Compound & Symmetry & System & Method & Remark & Result \\
\hline
tetragonal ordered K$_{0.5}$Rb$_{2}$Li$_{1.5}$HCl$_{5}$ & I422 & - & ML-r2SCAN meta-GGA & - & mean electron mass 0.50 electron masses \\
NiAl(110)/PbWO$_{4}$(001) interface & - & - & ML-r2SCAN+rVV10 with HSE06 band edges & - & electron barrier 1.25 eV \\
Li$_2$Al$_2$SeS$_3$ & C2, monoclinic & - & ML-DD-RSH-CAM with spin-orbit coupling & - & predicted band gap 5.33 eV \\
amorphous Zr66Ba34 oxynitride with 36% N & - & - & ML-r2SCAN+rVV10 & a learned potential made the glass & formation energy -2.76 eV/atom \\
P2$_{1}$/c La$_{2}$SiO$_{5}$(100) covered by P$\bar{3}$m1 SrMg$_{2}$As$_{2}$(0001) & - & - & ML-r2SCAN+rVV10 with HSE06 band edges & - & valence offset (film less substrate) 3.45 eV \\
triclinic La$_{20}$As$_{4}$P$_{6}$Se$_{30}$O$_{15}$ (011) surface & P$\bar{1}$ & - & ML-r2SCAN meta-GGA & - & surface energy 0.44 J/m² \\
film of Pm$\bar{3}$m YbPd(110) on Fm$\bar{3}$m CrN(100) & - & - & ML-r2SCAN+rVV10 with HSE06 band edges & this method failed a lab check & electron barrier 0.42 eV \\
amorphous Zr55Ti31Al14 oxide & - & - & ML-r2SCAN+rVV10 & a learned potential made the glass & formation energy -3.50 eV/atom \\
monoclinic GdAl$_{2}$O$_{4}$ (20$\bar{1}$) surface & C2/m & - & ML-r2SCAN meta-GGA & - & surface energy 1.07 J/m² \\
cubic La$_{2}$Sn$_{2}$O$_{7}$ & Fd$\bar{3}$m & - & ML-r2SCAN meta-GGA & - & static permittivity 16.7 \\
Ba8Pd2Pt3 & C2/m & (001) surface & ML-r2SCAN meta-GGA & - & work function 2.36 eV \\
amorphous B$_{62}$N$_{26}$C$_{7}$H$_{5}$ (mass density 3.013 g cm⁻³) & - & - & ML-r2SCAN+rVV10 & a learned potential made the glass & formation energy -0.26 eV/atom \\
tetragonal FeAl$_{2}$Se$_{4}$ & I$\bar{4}$ & Sn replacing Al & ML-r2SCAN+rVV10 with HSE06 band edges & further charges may be stable & transition level above valence band (+1/0) 1.51 eV \\
two-layer MgCl$_{2}$ (bulk space group 164) & - & - & ML-r2SCAN+rVV10 & this method failed a lab check & work of separation 0.168 J/m² \\
monoclinic Sr$_{2}$GaGeN & P2$_{1}$/m & Al replacing Ge & ML-HSE06 hybrid DFT & further charges may be stable & transition level above valence band (0/-1) 0.14 eV \\
amorphous 19In$_{2}$O$_{3}$–36.7GeO$_{2}$–17Ga$_{2}$O$_{3}$–27.2SnO$_{2}$ (mol%) & - & - & ML-r2SCAN+rVV10 & a learned potential made the glass & formation energy -1.81 eV/atom \\
amorphous 65.5SnO$_{2}$–21.2Ga$_{2}$O$_{3}$–13.3WO$_{3}$ (mol%) & - & - & ML-r2SCAN+rVV10 & a learned potential made the glass & Young's modulus 116 GPa \\
amorphous Si$_{92}$H$_{8}$ (mass density 2.286 g cm⁻³) & - & - & ML-r2SCAN+rVV10 & a learned potential made the glass & formation energy 0.27 eV/atom \\
cubic AlIrZnGa & F$\bar{4}$3m & - & ML-r2SCAN meta-GGA & - & plasma frequency 6.77 eV \\
rhombohedral Ca$_{2}$Fe$_{2}$Co$_{9}$As$_{4}$P$_{4}$ & R3 & - & ML-r2SCAN meta-GGA & - & energy of formation -0.48 eV per atom \\
amorphous Mg$_{0.51}$Al$_{0.49}$O$_{0.498}$N$_{0.498}$ & - & - & ML-r2SCAN+rVV10 & a learned potential made the glass & formation energy -2.05 eV/atom \\
K0.5Ag0.5NbO3/SrTiO3 on Ba0.5Pb0.5Sn0.5Ti0.5O3(001) & - & - & an ML model of a dielectric-dependent hybrid+SOC & this method failed a lab check & electron barrier from the first layer into the second 0.53 eV \\
Cs4H2BrCl & P2/m & - & ML-r2SCAN+rVV10 & - & predicted band gap 3.40 eV \\
amorphous Si62Ta28Y10 oxynitride with 36% N & - & - & ML-r2SCAN meta-GGA & a learned potential made the glass & formation energy -2.24 eV/atom \\
La2Co3Te6 & C2/m & - & ML-GGA-PBEsol & - & shear modulus 27.0 GPa \\
W(100)–1L-Bi$_{2}$Te$_{3}$ interface & - & - & ML-r2SCAN+rVV10 with HSE06 band edges & this method failed a lab check & electron barrier -0.59 eV \\
tetragonal HgSr$_{4}$O$_{5}$ & I4/m & - & ML-r2SCAN meta-GGA & - & shear modulus 48.4 GPa \\
tetragonal SrTiIr (102) surface & P4/nmm & - & ML-r2SCAN meta-GGA & - & adsorption energy of O by r2SCAN -2.99 eV \\
Au(001)/Nb$_{2}$C(01$\bar{1}$1) interface & - & - & ML-r2SCAN+rVV10 & this method failed a lab check & work of separation 3.18 J/m² \\
β-Al$_{x}$In$_{1-x}$GaO$_{3}$ (x = 0.75)/β-(Al$_{x}$Ga$_{1-x}$)$_{2}$O$_{3}$ (x = 0.375) heterostructure (substrate: β-Al$_{0.5}$Ga$_{1.5}$O$_{3}$(001)) & - & - & an ML model of a dielectric-dependent hybrid+SOC & this method failed a lab check & electron barrier from the first layer into the second 0.24 eV \\
monoclinic ordered Na$_{2}$AgIn$_{0.5}$Al$_{0.5}$As$_{2}$ & C2/m & - & ML-r2SCAN meta-GGA & - & energy of formation -0.46 eV per atom \\
YBiAl2O6 & Pmc21 & - & ML-r2SCAN meta-GGA & - & energy of formation -2.96 eV per atom \\